Machine-learning estimates for known or invented materials (not calculations)

formula & space group & functional & result \\
\hline
cubic IrBi3 & Pm-3m & ML-r2SCAN meta-GGA & mean linear thermal expansion at 300 K 13.2 ppm/K \\
BaHg$_{2}$Te$_{2}$ & P$\bar{3}$m1, #164 & ML-r2SCAN+rVV10, quasi-harmonic to first order & mean linear thermal expansion at 300 K by r2SCAN 14.2 10⁻⁶/K \\
NbAg$_{3}$ & Pm$\bar{3}$m, #221 & ML-r2SCAN meta-GGA & mean linear thermal expansion at 300 K 14.7 ppm/K \\
Hf$_{8}$ScZn$_{3}$CN$_{3}$ & Cmcm, #63 & ML-r2SCAN, quasi-harmonic to first order & mean linear thermal expansion at 300 K by r2SCAN 7.6 10⁻⁶/K \\
YNb$_{7}$O$_{19}$ & I$\bar{4}$, #82 & ML-r2SCAN meta-GGA & mean linear thermal expansion at 300 K 5.4 ppm/K \\
Pt$_{2}$B & I4/mmm, #139 & ML-r2SCAN meta-GGA & mean linear thermal expansion at 300 K 8.2 ppm/K \\
La$_{3}$CuN & Pm$\bar{3}$m, #221 & ML-r2SCAN, quasi-harmonic to first order & mean linear thermal expansion at 300 K by r2SCAN 9.3 10⁻⁶/K \\
Hf$_{2}$Zr$_{3}$Ti$_{3}$Zn$_{4}$ & I4/mmm, #139 & ML-r2SCAN, quasi-harmonic to first order & mean linear thermal expansion at 300 K by r2SCAN 8.9 10⁻⁶/K \\
Ba$_{2}$RaSi$_{3}$O$_{9}$ & F$\bar{4}$3m, #216 & ML-r2SCAN, quasi-harmonic to first order & mean linear thermal expansion at 300 K by r2SCAN 9.2 10⁻⁶/K \\
ScInAg$_{2}$ & Imma, #74 & ML-r2SCAN meta-GGA & mean linear thermal expansion at 300 K 17.1 ppm/K \\
C$_{2}$H$_{9}$BKN & P3, #143 & ML-r2SCAN meta-GGA & mean linear thermal expansion at 300 K 31.2 ppm/K \\
ordered TiGe$_{0.125}$Si$_{0.875}$ & P$\bar{1}$, #2 & ML-r2SCAN, quasi-harmonic to first order & mean linear thermal expansion at 300 K by r2SCAN 8.3 10⁻⁶/K \\